- Re2SBr12 (space group P21/m): ML-r2SCAN+rVV10 cohesion energy 2.78 eV atom⁻¹
- Sr4AlNSe2 (space group P2/m): ML-DFT-r2SCAN cohesion energy 3.92 eV atom⁻¹
- YBe12Al2Ir10Pd5 (space group P2/m): ML-DFT-r2SCAN cohesion energy 5.66 eV atom⁻¹
- Pd3AuO (space group Pnma): ML-DFT-r2SCAN cohesion energy 3.92 eV atom⁻¹
- ScZrGe4 (space group Amm2): ML-DFT-r2SCAN cohesion energy 4.82 eV atom⁻¹
- Y5TlAg8Te (space group Pm): ML-DFT-r2SCAN cohesion energy 3.63 eV atom⁻¹
- C14H13FO4 (space group P-1): ML-r2SCAN+rVV10 cohesion energy 5.03 eV atom⁻¹
- YMn6Nb3Ge8 (space group Ima2): ML-DFT-r2SCAN cohesion energy 4.49 eV atom⁻¹